Predictions of a model fitted to DFT for known or invented materials (not first-principles results)

- Rb₂S₃ (100) with a FeAs₂ (010) overlayer: ML-r²SCAN+rVV10 with HSE06 band edges barrier height for holes going from the film to the substrate 0.17 eV
- Ag₂O₃ (010) with a rhombohedral LaAlO₃ (011̄2) overlayer: ML-r²SCAN+rVV10 with HSE06 band edges barrier height for holes going from the film to the substrate 0.27 eV
- orthorhombic CaSnO₃ (100) with a Ta₂O₅ (110) overlayer: ML-r²SCAN+rVV10 with HSE06 band edges barrier height for holes going from the film to the substrate 0.35 eV
- Fm-3m MgSe(100) on Pm-3m SrZrO3(110): ML-r²SCAN+rVV10 with HSE06 band edges barrier height for holes going from the film to the substrate 2.15 eV
- Ge (110) with a ScN (100) overlayer, fit 2: ML-r²SCAN+rVV10 with HSE06 band edges barrier height for holes going from the film to the substrate -0.70 eV
- InP (110) with a La₄O₄Se₃ (100) overlayer: ML-r²SCAN+rVV10 with HSE06 band edges barrier height for holes going from the film to the substrate -0.51 eV
- P-1 Te3SeO8(001) on Aea2 Si2CN4(100): ML-r²SCAN+rVV10 with HSE06 band edges barrier height for holes going from the film to the substrate -0.29 eV
- R-3 MgPdF6(0001) on P63mc ZnO(0001)A: ML-r²SCAN+rVV10 with HSE06 band edges barrier height for holes going from the film to the substrate -2.28 eV
- BaCu₂O₂ (001) with a CaS (100) overlayer: ML-r²SCAN+rVV10 with HSE06 band edges barrier height for holes going from the film to the substrate -0.13 eV
- MgO (100) with a HfS₂ (0001) overlayer: ML-r²SCAN+rVV10 with HSE06 band edges barrier height for holes going from the film to the substrate -0.23 eV
- P4/nmm PrOI(001) on P42/mbc PdSe(001): ML-r²SCAN+rVV10 with HSE06 band edges (remark: 4f levels left out) barrier height for holes going from the film to the substrate -1.78 eV
- CuCl (110) with a Sc₂O₃ (110) overlayer: ML-r²SCAN+rVV10 with HSE06 band edges barrier height for holes going from the film to the substrate -2.52 eV
- AlF₃ (011̄2) with a BaF₂ (110) overlayer: ML-r²SCAN+rVV10 with HSE06 band edges barrier height for holes going from the film to the substrate 3.93 eV
- BeSe (110) with a cubic C (111) overlayer: ML-r²SCAN+rVV10 with HSE06 band edges barrier height for holes going from the film to the substrate 0.48 eV
- ScNiSb (110) with a La₂Si₂O₇ (011) overlayer: ML-r²SCAN+rVV10 with HSE06 band edges barrier height for holes going from the film to the substrate -4.18 eV
- Pn-3m SiC2N4(100) on Cmcm BaCu4S3(011): ML-r²SCAN+rVV10 with HSE06 band edges barrier height for holes going from the film to the substrate -2.15 eV
- CuInSe₂ (103) with a Bi₂MoO₆ (120) overlayer: ML-r²SCAN+rVV10 with HSE06 band edges barrier height for holes going from the film to the substrate -2.35 eV
- RbNdO₂ (101̄4) with a SrP (101̄0) overlayer: ML-r²SCAN+rVV10 with HSE06 band edges (remark: 4f levels left out) barrier height for holes going from the film to the substrate 2.74 eV
- KHgF₃ (100) with a SrO (100) overlayer, fit 4: ML-r²SCAN+rVV10 with HSE06 band edges barrier height for holes going from the film to the substrate 0.57 eV
- MnTe (101̄0) with a K₂SiF₆ (111) overlayer: ML-r²SCAN+rVV10 with HSE06 band edges barrier height for holes going from the film to the substrate -4.26 eV
- LaScO₃ (001) with a CsBr (110) overlayer: ML-r²SCAN+rVV10 with HSE06 band edges barrier height for holes going from the film to the substrate -0.80 eV
- ZnTe (110) with a Ba₂MgWO₆ (110) overlayer: ML-r²SCAN+rVV10 with HSE06 band edges barrier height for holes going from the film to the substrate -2.73 eV
- cubic GaN (110) with a SnS (100) overlayer: ML-r²SCAN+rVV10 with HSE06 band edges barrier height for holes going from the film to the substrate 1.47 eV
- Ca₃BN₃ (110) with a CaIn₂P₂ (101̄0) overlayer: ML-r²SCAN+rVV10 with HSE06 band edges barrier height for holes going from the film to the substrate 1.05 eV